Estimates, from a fitted model

Columns: ML-estimated bulk modulus [GPa]; ML-estimated Debye characteristic temperature [kelvin]; ML-estimated formation enthalpy [eV per atom]; ML-estimated Young's modulus [gigapascals]
Ni6Ba: 110 327 -0.08 140
Te0.7Pt0.3Se2: 34 185 -0.12 45
Bi7Mn2SbO15: 74 261 -1.5 90
BeRbF3: 22 266 -3.4 31
SmLaO3: 140 388 -3.8 160
AlMn3O (Pm-3m, no. 221): 120 447 -0.9 180
Ru2Lu2O7: 210 449 -2.5 230
Cs2Al2V2O9 (P-1): 34 314 -2.8 52
MnCs6O4: 24 136 -1.4 24
ZnPrGe: 76 317 -0.74 130
MgRu4Sb12: 100 272 -0.24 130
NiSe3B: 49 242 -0.34 64
GeTe6O13: 48 281 -1.2 68
ScAsO: 100 380 -2.3 120
Au0.1Pd0.9Te2: 63 207 -0.29 72
W1.3Fe0.7C: 320 424 -0.08 380